formula & space group & case & method & remark & result \\
\hline
molybdenum monoarsenide(011) & #62 & - & ML-r²SCAN & - & meta-GGA (r2SCAN) adsorption energy for *H -0.71 eV \\
RbNdO2(0001)/cubic CdS(110) junction & - & - & ML-r²SCAN+rVV10 & this method failed a lab check & W_sep 0.27 J m⁻² \\
a-Y0.48Si0.32Ta0.2O1.671N0.126 & - & - & ML-HSE06 & a learned potential made the glass & predicted band gap (tail states included) 4.66 eV \\
InP(110) contacted by PdIn & - & - & ML-r²SCAN & - & γ_int 0.78 J m⁻² \\
La4Mg & I4/mmm & - & ML-r²SCAN & - & plasma energy 3.02 eV \\
Sc9Al10Pd & #139 & - & ML-PBEsol & - & room-temperature resistivity 47 μΩ·cm \\
K2BaF4 & C2/m & (100) surface & ML-r²SCAN+rVV10 & - & surface energy 0.31 J m⁻² \\
rubidium hexafluoroarsenate & #166 & substitutional Si on the As site (Si_As) & ML-HSE06 & further charges may be stable & ε(0/-) − Ev 2.37 eV \\
junction between Al0.8125Ga0.1875P and Al0.25Ga0.75As on AlAs(001) & - & - & ML-HSE06 with spin–orbit coupling & this method failed a lab check & conduction-band edge of Al0.25Ga0.75As above that of Al0.8125Ga0.1875P 0.41 eV \\
TbSc(VO4)(OH)3 & Pnma & - & ML-r²SCAN+U & - & valence-band hole effective mass 4.3 mₑ \\
MoRh6Zn5 & Cmmm & - & ML-HSE06 & - & predicted electronic band gap 0.00 eV \\
amorphous La53Hf23B24 oxynitride with 50% N & - & - & ML-r²SCAN+rVV10 & a learned potential made the glass & formation energy -2.49 eV per atom \\